Output of a DFT surrogate for known or invented materials

We ran ML-r2SCAN with HSE06 band edges on the point defect Ga_{i} in YGaO3 [Pnma] (at the defect's most favorable μ limit) (remark: further charges may be stable) and found that its formation energy ΔE_f with the Fermi level at the center of the bandgap is 3.85 eV.
We ran ML-r2SCAN+rVV10 with HSE06 band edges on the TiRe (110) (Pm-3m)/BaSe3 (100) (P-421m) contact (remark: this method failed a lab check) and found that its electron Schottky barrier is 1.20 eV.
We ran ML-r2SCAN, quasi-harmonic to first order on TiSc2P3 [I4/mmm] and found that its mean linear thermal expansion coefficient at room temperature from r2SCAN is 9.8 ×10⁻⁶ K⁻¹.
When BL AuI is calculated with ML-r2SCAN+rVV10 (remark: this method failed a lab check), the interlayer separation energy is 0.262 J/m^2.
We ran ML-r2SCAN+rVV10 on the (0001) surface of Al2Zr2Te5 [P63/mmc] and found that its γ_surf is 0.14 J/m^2.
We ran ML-r2SCAN+rVV10 with HSE06 band edges on Sb(0001) on Zr-ended CaZrO3(010) (orthorhombic perovskite structure) and found that its electron Schottky barrier is 3.02 eV.
We ran ML-r2SCAN+U on Ag7CoCr3Sr2F26 [P-4m2] and found that its K_0 is 65 GPa.
When NdOF [Pnma] is calculated with ML-r2SCAN+U and HSE06, the optical dielectric constant is 3.34.
We ran ML-r2SCAN+rVV10 with HSE06 band edges on the point defect I_{Te} in ScCuBaTe2Se [Cmcm] (at the defect's most favorable μ limit) (remark: further charges may be stable) and found that its formation energy ΔE_f with the Fermi level at the center of the bandgap is 0.68 eV.
When the GaSb (110)–TiRh3 interface is calculated with ML-r²SCAN, the γ_int is 0.31 J/m^2.
We ran ML-r²SCAN on amorphous Zr75P14Ba11 oxide (remark: a learned potential made the glass) and found that its static k value is 18.2.
We ran ML-r²SCAN on Lu4GeAs3 [Pm-3m] and found that its modulus of rigidity (G) is 52 GPa.
We ran an ML model of the study of adsorption in HSE06 (starting from r2SCAN's structures) on Ti3CO2(311) surface [Fddd] and found that its OH adsorption energy (HSE06) is -1.66 eV.
When a-Ge0.65Ti0.35O2 is calculated with ML-r²SCAN (remark: a learned potential made the glass), the formation energy is -2.41 eV per atom.
When AlInLi2Se4(102) surface [I-4] (from the bulk band edges) is calculated with ML-r²SCAN, the VBM depth below vacuum is 6.43 eV.
When WSe2 monolayer supported on AuIn2 (111) is calculated with ML-r2SCAN+rVV10, the rigid work of separation is 0.39 J/m^2.